# Estimates from a network trained on simulations for known or invented materials (not simulated directly)

Compound, Space group, Method, Effective g33 along the optimum direction [mV m/N]
HgNaBr₃, P3₁21, ML-r2SCAN+rVV10 and r2SCAN, 69
NbSrNO₆, P3, ML-DFT (r2SCAN), 75
Hg₃AsSe₄Cl, P6₃mc, ML-r2SCAN+rVV10 and r2SCAN, 66
Cd₃Na₆SeS₆O₂, P2₁, ML-r2SCAN+rVV10 and r2SCAN, 104
AlAgTm₂S₅, Cmc2₁, ML-DFT (r2SCAN), 42
PtP₂Se₆, C2, ML-r2SCAN+rVV10 and r2SCAN, 26
PdP2S6, C2, ML-r2SCAN+rVV10 and r2SCAN, 33
Cu₂Ba₂SeSF₂, P4mm, ML-DFT (r2SCAN), 8